Surrogate-model predictions

Fm-3m LiF(100) on F-43m NdPdBi(110) | surrogate r2SCAN+rVV10 | work of separation 0.45 J m⁻²
Ni<sub>2</sub>In<sub>3</sub> (10-10) grown on NiB (010) | surrogate r2SCAN+rVV10 | work of separation 2.68 J m⁻²
RbGeI<sub>3</sub> (100) grown on PtP<sub>2</sub> (100) | surrogate r2SCAN+rVV10 | work of separation 0.51 J m⁻²
Pb (001)–Ta-terminated ε-Fe2N-type Ta<sub>2</sub>N (10−11) interface | surrogate r2SCAN+rVV10 (remark: this method has passed no lab check, and failed one on pairs that react) | work of separation 2.7 J m⁻²
CoSn<sub>2</sub> (100) grown on PtO<sub>2</sub> (010) | surrogate r2SCAN+rVV10 (remark: this method failed a lab check: work of separation) | work of separation 3.01 J m⁻²
Tl (0001)–pseudobrookite-type Ta<sub>3</sub>N<sub>5</sub> (110) interface | surrogate r2SCAN+rVV10 (remark: this method failed its lab check) | work of separation 0.83 J m⁻²
C2/m CuAl(10-1) on Pnma NdBO3(100) | surrogate r2SCAN+rVV10 (remark: this method failed a lab check: work of separation) | work of separation 1.39 J m⁻²
Gd<sub>2</sub>BiO<sub>2</sub> (001) grown on LuMg (111) | surrogate r2SCAN+rVV10 | work of separation 2.59 J m⁻²
Pm-3m CoAl(110) on Fm-3m PrH2(111) | surrogate r2SCAN+rVV10 | work of separation 1.95 J m⁻²
Pd<sub>2</sub>Si (0001) grown on MnPt (101) | surrogate r2SCAN+rVV10 | work of separation 3.05 J m⁻²
P-6m2 WC(10-11) on R-3m Sb(0001) | surrogate r2SCAN+rVV10 | work of separation 1.83 J m⁻²
LaZn (100) grown on orthorhombic CsPbBr<sub>3</sub> (010) | surrogate r2SCAN+rVV10 (remark: this method failed a lab check: work of separation) | work of separation 1.47 J m⁻²
YAg (100) grown on NdB<sub>3</sub>O<sub>6</sub> (10-1) | surrogate r2SCAN+rVV10 (remark: this method failed a lab check: work of separation) | work of separation 1.75 J m⁻²
I-42m V3S(110) on Pnma AlO2H(100) | surrogate r2SCAN+rVV10 (remark: this method failed a lab check: work of separation) | work of separation 0.79 J m⁻²
I41/amd YSi2(103) on Fm-3m Pb(100) | surrogate r2SCAN+rVV10 | work of separation 0.89 J m⁻²
AgMg (110)–BN (0001) (layered boron nitride type) interface | surrogate r2SCAN+rVV10 (remark: this method failed its lab check) | work of separation 0.3 J m⁻²